# Output of a DFT surrogate for possibly hypothetical materials (not first-principles results)

(105)-oriented La₅As₄I surface [Immm]
functional: ML-r²SCAN+rVV10
electron work function: 2.89 eV

V₃Zn₃Na₄O₁₂Cl [P6₃]
functional: ML-r2SCAN
modulus of rigidity (G): 16.0 GPa

TiAlBaOx glass (Ti:Al:Ba = 57:26:17)
functional: ML-r²SCAN with HSE06's shift
remark: a learned potential made the glass; this method failed a lab check
estimated optical gap E_opt from Tauc extrapolation: 4.36 eV

ZnCo₂Ge₃ [Amm2]
functional: ML-r2SCAN
bulk modulus B_0: 133 GPa

Hg₀.₂₅Zn₀.₅₆₂₅Cd₀.₁₈₇₅Se₀.₄₃₇₅Te₀.₅₆₂₅/In₀.₁₂₅Al₀.₆₈₇₅Ga₀.₁₈₇₅Sb heterojunction grown on GaSb(001)
functional: ML-HSE06 + SOC
remark: this method failed a lab check
band offset CBM(In₀.₁₂₅Al₀.₆₈₇₅Ga₀.₁₈₇₅Sb) − CBM(Hg₀.₂₅Zn₀.₅₆₂₅Cd₀.₁₈₇₅Se₀.₄₃₇₅Te₀.₅₆₂₅): 0.87 eV

CaNb₂O₆(100) with a tetragonal ZrO₂(001) overlayer, fit 2
functional: ML-r²SCAN+rVV10
remark: this method failed a lab check
separation work: 0.79 J/m2

W₂PdCu₄Co [Pa3̄]
functional: ML-r2SCAN
bulk modulus B_0: 214 GPa

Na2Zn(SeO4)2·2H2O [P-1]
functional: ML-r2SCAN
effective mass of holes: 4.0 m₀

MnInAsF₆ [C2]
functional: ML-r²SCAN+U
effective mass of holes: 3.5 m₀

MgB12C2 [Imma], (213) surface
functional: ML-r²SCAN+rVV10
ionization potential: 4.71 eV

PMgOx glass (P:Mg = 88:12)
functional: ML-r²SCAN+rVV10
remark: a learned potential made the glass
mass per unit volume: 2.54 g/cm3

Sc₅Lu₅CaSiO₁₈ [Pc]
functional: ML-r2SCAN
r2SCAN-calculated ε_inf: 4.12